Estimated by a model fitted to DFT

Calculations on Fd-3m SrPd2(100) on Pnnm CaCl2(010) with ML-r2SCAN+rVV10 (remark: this method failed a lab check: work of separation) yield an ideal work of separation of 0.59 J m-2.

Calculations on trigonal SrZn2P2(0001) on top of SiO2(001) (I-42d) with ML-r2SCAN+rVV10 yield an ideal work of separation of 1.15 J m-2.

With ML-r2SCAN+rVV10, we obtain for trigonal V6C5(0001) on top of hexagonal Sr(0001) an ideal work of separation of 2.57 J m-2.

With ML-r2SCAN+rVV10, we obtain for P-3m1 HfTe2(0001) on F-43m BeTe(111)A (remark: this method failed a lab check: work of separation) an ideal work of separation of 0.45 J m-2.

Calculations on fcc Cu(110) on top of cubic LaTe(100) with ML-r2SCAN+rVV10 yield an ideal work of separation of 1.69 J m-2.

With ML-r2SCAN+rVV10, we obtain for R-3m KPrO2(0001) on P4/nmm SnO(001) an ideal work of separation of 0.23 J m-2.

Calculations on cubic HfO2(111) on top of hexagonal LiO(0001) with ML-r2SCAN+rVV10 yield an ideal work of separation of 0.73 J m-2.

Calculations on C2/m CoGe(110) on Fm-3m YH2(110) with ML-r2SCAN+rVV10 yield an ideal work of separation of 2.07 J m-2.

Calculations on I41/amd CaCrO4(101) on R-3m RbDyO2(0001) with ML-r2SCAN+rVV10 yield an ideal work of separation of 0.52 J m-2.

With ML-r2SCAN+rVV10, we obtain for orthorhombic Co2Si(101) on top of fcc Co(110) an ideal work of separation of 4.5 J m-2.

With ML-r2SCAN+rVV10, we obtain for P4/mmm MnPt(001) on P4mm PbTiO3(100) (remark: this method failed a lab check: work of separation) an ideal work of separation of 2.29 J m-2.

With ML-r2SCAN+rVV10, we obtain for marcasite-type CuSe2(010) on top of trigonal MgAl2C2(0001) (remark: this method failed a lab check: work of separation) an ideal work of separation of 0.94 J m-2.

With ML-r2SCAN+rVV10, we obtain for P63/mmc Sm(0001) on Pm-3m NdZn(100) an ideal work of separation of 2.24 J m-2.

Calculations on cubic AlAs(110) on top of cubic PbTiO3(100) with ML-r2SCAN+rVV10 yield an ideal work of separation of 1.22 J m-2.

With ML-r2SCAN+rVV10, we obtain for hexagonal Zr5Al3C(10-10) on top of orthorhombic SiS2(010) (remark: this method failed a lab check: work of separation) an ideal work of separation of 1.61 J m-2.

Calculations on bcc Nb(110) on top of rhombohedral BaSiF6(11-20) with ML-r2SCAN+rVV10 (remark: this method failed a lab check: work of separation) yield an ideal work of separation of 0.51 J m-2.